{"formula": "ScY3Te6", "sg": "R-3m, No. 166", "case": "Sc_i migration, ion charge: 3, path: the easiest", "xc": "ML-HSE06 on a learned potential's paths", "migration barrier [eV]": 1.6}
{"formula": "MgBiO(BO3)", "sg": "P6_3/mmc, No. 194", "case": "V_Mg migration, ion charge: 2, path: the easiest", "xc": "ML-r2SCAN on a learned potential's paths", "migration barrier [eV]": 2.3}
{"formula": "Na14Fe2Se9", "sg": "P-3, No. 147", "case": "V_Na migration, ion charge: 1, path: the easiest", "xc": "ML-HSE06 on a learned potential's paths", "migration barrier [eV]": 0.4}
{"formula": "V3Cu", "sg": "Pm-3n", "case": "V migration by the vacancy mechanism, path: the easiest", "xc": "ML-r2SCAN on a learned potential's paths", "migration barrier [eV]": 0.5}
{"formula": "AgMg2", "sg": "P6_3/mmc, No. 194", "case": "Mg_i migration, path: the easiest", "xc": "ML-r2SCAN on a learned potential's paths", "migration barrier [eV]": 0.1}
{"formula": "ordered VGe0.25Si1.75", "sg": "I2_12_12_1, No. 24", "case": "v_Si migration, path: the easiest", "xc": "ML-r2SCAN on a learned potential's paths", "migration barrier [eV]": 0.5}
{"formula": "manganese cobaltite", "sg": "I4_1/acd, No. 142", "case": "V_Co migration, ion charge: 2, path: the easiest", "xc": "ML-HSE06 on a learned potential's paths", "migration barrier [eV]": 1.0}
{"formula": "KIn5S6", "sg": "P2_1/m, No. 11", "case": "S_i migration, path: the easiest", "xc": "ML-r2SCAN+rVV10 on a learned potential's paths", "migration barrier [eV]": 1.2}
{"formula": "VSbO5", "sg": "I-4, No. 82", "case": "v_O migration, ion charge: -2, path: the easiest", "xc": "ML-HSE06 on a learned potential's paths", "migration barrier [eV]": 1.0}
{"formula": "Ca3Ni2Pd7", "sg": "R-3m", "case": "Pd migration by the vacancy mechanism, path: the easiest", "xc": "ML-r2SCAN on a learned potential's paths", "migration barrier [eV]": 1.0}
{"formula": "Ti3InN", "sg": "Pm-3m, No. 221", "case": "N_i migration, path: the easiest", "xc": "ML-r2SCAN on a learned potential's paths", "migration barrier [eV]": 1.6}
{"formula": "ordered ZnSe0.5S0.5", "sg": "Imma, No. 74", "case": "V_Zn migration, ion charge: 2, path: the easiest", "xc": "ML-HSE06 on a learned potential's paths", "migration barrier [eV]": 0.9}
{"formula": "LaAl2AmO6", "sg": "Imm2, No. 44", "case": "V_Al migration, ion charge: 2, path: the easiest", "xc": "ML-HSE06 on a learned potential's paths", "migration barrier [eV]": 2.6}
{"formula": "CaAg", "sg": "Pm-3m, No. 221", "case": "V_Ca migration, path: the easiest", "xc": "ML-r2SCAN on a learned potential's paths", "migration barrier [eV]": 0.5}
{"formula": "Mg3Ti2Ir14RuO37", "sg": "Immm, No. 71", "case": "V_O migration, path: the easiest", "xc": "ML-r2SCAN on a learned potential's paths", "migration barrier [eV]": 2.2}
{"formula": "ordered Sr0.75Ca0.25Te", "sg": "Cmmm, No. 65", "case": "V_Sr migration, ion charge: 2, path: the easiest", "xc": "ML-r2SCAN on a learned potential's paths", "migration barrier [eV]": 1.6}
{"formula": "Be4InGaO7", "sg": "P6_3/mmc, No. 194", "case": "V_Be migration, ion charge: 2, path: the easiest", "xc": "ML-HSE06 on a learned potential's paths", "migration barrier [eV]": 1.8}
{"formula": "SnZrO4", "sg": "P-1", "case": "Sn migration by the interstitial mechanism, charge: 4, path: the easiest", "xc": "ML-r2SCAN on a learned potential's paths", "migration barrier [eV]": 1.4}
{"formula": "c-boron nitride", "case": "V_B migration, ion charge: 3, path: the easiest", "xc": "ML-r2SCAN on a learned potential's paths", "migration barrier [eV]": 3.7}
{"formula": "BaSr7Mo8O24", "sg": "P2, No. 3", "case": "V_O migration, ion charge: 2, path: the easiest", "xc": "ML-HSE06 on a learned potential's paths", "migration barrier [eV]": 1.1}
{"formula": "Ba4GeO", "sg": "C2/c, No. 15", "case": "V_O migration, path: the easiest", "xc": "ML-r2SCAN on a learned potential's paths", "migration barrier [eV]": 1.7}
{"formula": "Cu3Ag", "sg": "Pm-3m, No. 221", "case": "V_Cu migration, path: the easiest", "xc": "ML-r2SCAN on a learned potential's paths", "migration barrier [eV]": 0.7}
{"formula": "strontium hafnium sulfide", "sg": "Pnma, No. 62", "case": "V_Sr migration, ion charge: 2, path: the easiest", "xc": "ML-r2SCAN on a learned potential's paths", "migration barrier [eV]": 2.0}
{"formula": "Y4Mg2MnNi4Pd3", "sg": "P31m", "case": "Y migration by the interstitial mechanism, path: the easiest", "xc": "ML-r2SCAN on a learned potential's paths", "migration barrier [eV]": 0.8}